Estimates, from a fitted model

Columns: ML-estimated band gap [eV]; ML-estimated total thermal conductivity [W/m·K]
Sb1.4V0.6O5 is 2.94 4.6
rubidium mercury sulfide Rb2Hg6S7 is 1.60 0.58
Tb(GaS2)3 is 2.73 1.2
monoclinic Rb2SiB4O9 [P2_1] is 6.91 2.1
Mg0.99Cd0.01SiSe3 is 2.85 2.2
Dy3GaS4.2Se1.8 is 2.44 1.3
CsPO6 is 5.46 1.2
iron aluminum selenide FeAl2Se4 is 1.93 2.9
La9MnGa4AsO19 is 2.91 2.2
V2W0.7Se0.3O6 is 1.02 2.3
NbP3O7 is 3.43 2.8
europium gallium rhodium oxide EuGa2RhO6 is 2.09 4.8
Rb1.75GaGe0.2875Sb5.4625Se11 is 1.28 0.46
Ba1.58ZnCa0.42WO6 is 3.65 2.3
AlDy0.5Bi1.5Se2BrCl4 is 1.84 0.50
potassium lithium selenide K0.3Li1.7Se is 3.44 3.4